Predictions of a model fitted to DFT for materials that may not exist (not simulated directly)

amorphous Si40Sb10S50; ML-r2SCAN+D3 (remark: a learned potential made the glass); formation energy: -0.4 eV/atom
amorphous Ge17Sb12Se71; ML-r2SCAN+D3 (remark: a learned potential made the glass); formation energy: -0.1 eV/atom
amorphous Al43Si32La25 oxide; ML-r2SCAN meta-GGA (remark: a learned potential made the glass); formation energy: -3.2 eV/atom
amorphous As85Y15 oxide; ML-r2SCAN meta-GGA (remark: a learned potential made the glass); formation energy: -2.1 eV/atom
amorphous Si82Al18 oxynitride with 20% N; ML-r2SCAN meta-GGA (remark: a learned potential made the glass); formation energy: -2.5 eV/atom
non-crystalline As₀.₅₅Te₀.₃₁Sb₀.₁₄; ML-r2SCAN+D3 (remark: a learned potential made the glass); formation energy: 0.1 eV/atom
amorphous Ge20Se33S47; ML-r2SCAN+D3 (remark: a learned potential made the glass); formation energy: -0.1 eV/atom
non-crystalline Si₀.₈₂Y₀.₁₄La₀.₀₄O₁.₉₁; ML-r2SCAN meta-GGA (remark: a learned potential made the glass); formation energy: -3.1 eV/atom
non-crystalline aluminum gallium oxynitride (Ga/(Al+Ga) = 0.3, N/(N+O) = 0.28); ML-r2SCAN meta-GGA (remark: a learned potential made the glass); formation energy: -2.3 eV/atom
non-crystalline S₀.₅₂Te₀.₂₈Mg₀.₁₁Ga₀.₀₉; ML-r2SCAN+D3 (remark: a learned potential made the glass); formation energy: -0.3 eV/atom
non-crystalline Y₀.₆₁Si₀.₂₁Ta₀.₁₈O₁.₇₈; ML-r2SCAN meta-GGA (remark: a learned potential made the glass); formation energy: -3.5 eV/atom
amorphous Ge26Sb19Se29Te26; ML-r2SCAN+D3 (remark: a learned potential made the glass); formation energy: -0.1 eV/atom
non-crystalline silicon yttrium oxynitride (Y/(Si+Y) = 0.3, N/(N+O) = 0.31); ML-r2SCAN meta-GGA (remark: a learned potential made the glass); formation energy: -2.5 eV/atom
non-crystalline Te-Si (30 at.% Si, balance Te); ML-r2SCAN+D3 (remark: a learned potential made the glass); formation energy: 0.0 eV/atom
non-crystalline silicon yttrium oxynitride (Y/(Si+Y) = 0.32, N/(N+O) = 0.37); ML-r2SCAN meta-GGA (remark: a learned potential made the glass); formation energy: -2.5 eV/atom
amorphous Si82Ta18 oxide; ML-r2SCAN meta-GGA (remark: a learned potential made the glass); formation energy: -2.9 eV/atom
non-crystalline Al₀.₅₃Mg₀.₂₈Si₀.₁₉O₁.₄₅; ML-r2SCAN meta-GGA (remark: a learned potential made the glass); formation energy: -3.0 eV/atom
non-crystalline S₀.₆₈Ga₀.₃₂; ML-r2SCAN+D3 (remark: a learned potential made the glass); formation energy: -0.5 eV/atom
amorphous As56Ge7S24Te13; ML-r2SCAN+D3 (remark: a learned potential made the glass); formation energy: 0.0 eV/atom
non-crystalline S₀.₅₅Ga₀.₂₅Ge₀.₂; ML-r2SCAN+D3 (remark: a learned potential made the glass); formation energy: -0.5 eV/atom
non-crystalline Te₀.₄₁Se₀.₂₈Ga₀.₁₉Sb₀.₁₂; ML-r2SCAN+D3 (remark: a learned potential made the glass); formation energy: -0.2 eV/atom
non-crystalline silicon magnesium strontium titanium oxynitride (Mg/(Si+Mg+Sr+Ti) = 0.29, Sr/(Si+Mg+Sr+Ti) = 0.21, Ti/(Si+Mg+Sr+Ti) = 0.1, N/(N+O) = 0.23); ML-r2SCAN meta-GGA (remark: a learned potential made the glass); formation energy: -2.6 eV/atom
non-crystalline S₀.₆₅Si₀.₂₅Se₀.₁; ML-r2SCAN+D3 (remark: a learned potential made the glass); formation energy: -0.4 eV/atom
non-crystalline Al₀.₅₃Ta₀.₂₄Si₀.₁₇Ti₀.₀₆O₁.₈₆; ML-r2SCAN meta-GGA (remark: a learned potential made the glass); formation energy: -3.0 eV/atom